Surrogate-model predictions (not simulated directly):

crystal	space group	case	functional	remark	result
Ba2Y2Sn2Te	I4/mmm	-	ML-DFT (r2SCAN)	-	shear modulus 20.8 GPa
monoclinic rubidium tantalum sulfide (RbTaS3)	P2_1/m, no. 11	-	ML-hybrid DFT (HSE06)	-	estimated band gap 1.40 eV
amorphous C25Si63O12 at 2.699 g/cm³	-	-	ML-r2SCAN+rVV10	a learned potential made the glass	formation energy -0.26 eV/atom
Hf	P63/mmc	dilute Nb solute	ML-DFT (r2SCAN)	-	heat of solution from its element 0.64 eV
two-layer TiSeTe slab	-	-	ML-r2SCAN+rVV10	this method failed a lab check	work of separation 0.338 J/m²
Ba3InAlSn2	Imm2	-	ML-DFT (r2SCAN)	-	phonon-limited resistivity at 300 K 100 μΩ cm
monoclinic nickel titanium oxide (NiTi13O28)	C2/m, no. 12	-	ML-r2SCAN+U	-	mean electron mass 4.4 m_e
monoclinic potassium thallium indium oxide (K3TlIn2O6)	C2/m, no. 12	-	ML-DFT (r2SCAN)	-	hole mass 4.0 m_e
amorphous AlHfOxNy (Al:Hf = 80:20, O:N = 93:7)	-	-	ML-r2SCAN+rVV10	a learned potential made the glass	Young's modulus 163 GPa
1L HfSe2 in contact with TiN(100)	-	-	ML-r2SCAN+rVV10 with HSE06 band edges	this method failed a lab check	electron barrier 0.14 eV
tetragonal intermetallic AlPd2Sn7(112) surface	I4/mmm, no. 139	-	ML-DFT (r2SCAN)	-	work function 4.25 eV
amorphous Ni45Ba35Al20 oxide	-	-	ML-r2SCAN+rVV10	a learned potential made the glass	density 5.04 g/cm³
Sr2Ni3P9Pd4	C2/m	-	ML-DFT (r2SCAN)	-	energy of formation -0.67 eV/atom
BeSnO3	P321	-	ML-DFT (r2SCAN)	-	hole mass 3.5 m_e
tetragonal thorium iridium silicide (ThIrSi3)	P4/mmm, no. 123	-	ML-DFT (r2SCAN)	-	plasma frequency 3.77 eV
Si(100)/ScPd2Ga interface, with segregated Se	-	-	ML-r2SCAN with HSE06 band edges	this method failed a lab check	electron barrier 0.28 eV